Estimated by a model fitted to DFT

With estimated r²SCAN+rVV10, we obtain for Pm-3m SrTl(100) on I-42d CdGeAs2(100) (remark: this method failed a lab check: work of separation) a work of separation per unit area of 1.71 J/m^2.
Calculations on P63/mmc Be(0001) on Fm-3m ScB12(111) with estimated r²SCAN+rVV10 yield a work of separation per unit area of 4.45 J/m^2.
Calculations on the bct In(001)/hexagonal Pm(0001) interface with estimated r²SCAN+rVV10 yield a work of separation per unit area of 2.1 J/m^2.
Calculations on the marcasite-type NiSb2(110)/orthorhombic ZnAs(010) interface with estimated r²SCAN+rVV10 (remark: this method failed a lab check: work of separation) yield a work of separation per unit area of 1.33 J/m^2.
Calculations on the fcc Cu(111)/hexagonal MgTe(10-10) interface with estimated r²SCAN+rVV10 (remark: this method failed a lab check: work of separation) yield a work of separation per unit area of 1.11 J/m^2.
Calculations on the hexagonal Co(10-11)/face-centered cubic Pd(111) interface with estimated r²SCAN+rVV10 yield a work of separation per unit area of 3.99 J/m^2.
With estimated r²SCAN+rVV10, we obtain for the orthorhombic CuSbS2(001)/tetragonal SnO(001) interface a work of separation per unit area of 0.38 J/m^2.
With estimated r²SCAN+rVV10, we obtain for the orthorhombic Ta3S2(010)/orthorhombic Pd3S(001) interface a work of separation per unit area of 1.45 J/m^2.
Calculations on the cubic ZrRu(100)/rhombohedral Al2O3(0001) interface with estimated r²SCAN+rVV10 (remark: this method failed a lab check: work of separation) yield a work of separation per unit area of 2.11 J/m^2.
Calculations on Pm-3m LaSn3(110) on P-4m2 AlInAs2(112) [zincblende (110)] with estimated r²SCAN+rVV10 (remark: this method failed a lab check: work of separation) yield a work of separation per unit area of 1.01 J/m^2.
With estimated r²SCAN+rVV10, we obtain for the orthorhombic CoGe2(110)/cubic ThN(100) interface a work of separation per unit area of 2.63 J/m^2.
Calculations on the hexagonal Mo2GaC(0001)/FeB-type TiB(001) interface with estimated r²SCAN+rVV10 yield a work of separation per unit area of 5.32 J/m^2.
Calculations on Fm-3m ScAs(100) on P-4m2 AlGaAs2(001) [zincblende (100)] with estimated r²SCAN+rVV10 (remark: this method failed a lab check: work of separation) yield a work of separation per unit area of 1.35 J/m^2.
With estimated r²SCAN+rVV10, we obtain for Fm-3m CoSi2(110) on I-42d CuGaS2(110) (remark: this method failed a lab check: work of separation) a work of separation per unit area of 1.63 J/m^2.
Calculations on P213 CoSi(110) on Fm-3m Ag(111) with estimated r²SCAN+rVV10 yield a work of separation per unit area of 2.12 J/m^2.
With estimated r²SCAN+rVV10, we obtain for the L12 ScRh3(100)/rosiaite-type PbSb2O6(10-12) interface (remark: this method failed a lab check: work of separation) a work of separation per unit area of 2.94 J/m^2.